Estimates for ideal, clean interfaces

## cubic MgPd (110)/orthorhombic Cs₂P₃ (001) junction
estimated r2SCAN+rVV10 results
remark: this method failed a lab check: work of separation
ideal work of separation: 0.33 J m⁻²

## Fm-3m HfC(100) on Pm-3m HoRh(111)
estimated r2SCAN+rVV10 results
ideal work of separation: 2.84 J m⁻²

## trigonal NiTe₂ (0001)/orthorhombic NbB (010) junction
estimated r2SCAN+rVV10 results
ideal work of separation: 2.8 J m⁻²

## orthorhombic TiGe₂ (111)/orthorhombic NiSi (001) junction
estimated r2SCAN+rVV10 results
ideal work of separation: 2.22 J m⁻²

## orthorhombic NiSi (011)/hexagonal BN (0001) junction
estimated r2SCAN+rVV10 results
remark: this method failed a lab check: work of separation
ideal work of separation: 0.38 J m⁻²

## P63/mmc V2GaC(10-10) on P4/mmm SrNb4O6(001)
estimated r2SCAN+rVV10 results
ideal work of separation: 0.78 J m⁻²

## tetragonal AgInSe₂ (101)/zinc-blende ZnTe (110) junction
estimated r2SCAN+rVV10 results
ideal work of separation: 0.3 J m⁻²

## TiSi₂ (001) (Fddd)/hexagonal Hf₅Al₃N (0001) junction
estimated r2SCAN+rVV10 results
ideal work of separation: 3.41 J m⁻²

## orthorhombic Ca₃AsN (110)/orthorhombic Ca₃GeO (110) junction
estimated r2SCAN+rVV10 results
ideal work of separation: 2.38 J m⁻²

## orthorhombic Rb₂PtS₂ (011)/rhombohedral RbHoSe₂ (10-14) junction
estimated r2SCAN+rVV10 results
ideal work of separation: 0.36 J m⁻²

## rhombohedral Ba₂PCl (0001)/rhombohedral InSe (0001) junction
estimated r2SCAN+rVV10 results
ideal work of separation: 0.17 J m⁻²

## cubic Ag₃PO₄ (110)/rhombohedral B₆P (10-11) junction
estimated r2SCAN+rVV10 results
ideal work of separation: 2.13 J m⁻²

## cubic Ba₃SnO (100)/cubic ZrRu (110) junction
estimated r2SCAN+rVV10 results
ideal work of separation: 1.91 J m⁻²

## cubic Co₂MnSi (110)/mullite-type Bi₂Al₄O₉ (100) junction
estimated r2SCAN+rVV10 results
remark: this method failed a lab check: work of separation
ideal work of separation: 0.7 J m⁻²

## P213 PtAl(111) on Fm-3m Co2FeAl(111)
estimated r2SCAN+rVV10 results
ideal work of separation: 4.73 J m⁻²

## hexagonal Zr₅Ge₃ (10-10)/half-Heusler YNiSb (110) junction
estimated r2SCAN+rVV10 results
remark: this method failed a lab check: work of separation
ideal work of separation: 2.78 J m⁻²

## δ-Ni₂Si (101)/antifluorite Na₂O (110) junction
estimated r2SCAN+rVV10 results
remark: this method failed a lab check: work of separation
ideal work of separation: 1.9 J m⁻²

## Pm-3m ScPt(111) on R-3c GaF3(0001)
estimated r2SCAN+rVV10 results
remark: this method failed a lab check: work of separation
ideal work of separation: 3.12 J m⁻²

## tetragonal Nb₅Se₄ (100)/cubic Mo₃Ge (100) junction
estimated r2SCAN+rVV10 results
ideal work of separation: 1.67 J m⁻²

## bcc Na (100)/orthorhombic PdSi (101) junction
estimated r2SCAN+rVV10 results
ideal work of separation: 1.43 J m⁻²

## P42/mnm TaO2(101) on Fm-3m Ni(100)
estimated r2SCAN+rVV10 results
ideal work of separation: 3.28 J m⁻²

## tetragonal FeNi (001)/cubic LaRu₂ (100) junction
estimated r2SCAN+rVV10 results
ideal work of separation: 3.68 J m⁻²

## cubic V₃Ge (110)/orthorhombic LaRh (010) junction
estimated r2SCAN+rVV10 results
ideal work of separation: 2.8 J m⁻²

## B20 PdGa (110)/Ruddlesden-Popper Ba₂ZrS₄ (001) junction
estimated r2SCAN+rVV10 results
remark: this method failed a lab check: work of separation
ideal work of separation: 0.99 J m⁻²

## fcc Co (111)/cubic HfB₁₂ (100) junction
estimated r2SCAN+rVV10 results
ideal work of separation: 4.63 J m⁻²

## Pnnm CuSe2(010) on P-3m1 MgAl2C2(0001)
estimated r2SCAN+rVV10 results
remark: this method failed a lab check: work of separation
ideal work of separation: 0.94 J m⁻²

## Fd-3m Bi2Ir2O7(110) on I4/mmm TiAl3(101)
estimated r2SCAN+rVV10 results
ideal work of separation: 4.57 J m⁻²

## cubic NiAl (111)/cubic ZrRu (111) junction
estimated r2SCAN+rVV10 results
ideal work of separation: 4.15 J m⁻²

## P63/mmc Be(10-10) on P63/m Nb3Se4(10-10)
estimated r2SCAN+rVV10 results
ideal work of separation: 1.79 J m⁻²

## Zn (0001) deposited on NbC (110) (rock salt type)
estimated r2SCAN+rVV10 results
remark: this method has passed no lab check, and failed one on pairs that react
ideal work of separation: 2.6 J m⁻²

## hexagonal TiB₂ (0001)/hexagonal Re (10-10) junction
estimated r2SCAN+rVV10 results
ideal work of separation: 6.05 J m⁻²

## P42/mnm IrO2(110) on I4/mmm MoSi2(001)
estimated r2SCAN+rVV10 results
ideal work of separation: 4.02 J m⁻²